Machine-learning estimates, not calculations

Compound & Method & Remark & Ideal work of separation [J m⁻²] \\
\hline
MoB(001) [I4_1/amd]/Cu2ZnSiTe4(001) [I-42m] & ML-r²SCAN+rVV10 & this method failed a lab check: work of separation & 1.49 \\
RhTe(10-11) [P6_3/mmc]/GeSe(100) [Pnma] & ML-r²SCAN+rVV10 & this method failed a lab check: work of separation & 1.28 \\
Nb5Si3(101) [I4/mcm]/Nb2O5(100) [C2/c] & ML-r²SCAN+rVV10 & this method failed a lab check: work of separation & 2.45 \\
P63/mmc MoSe2(0001) on P-3m1 MgBe2N2(0001) & ML-r²SCAN+rVV10 & - & 0.35 \\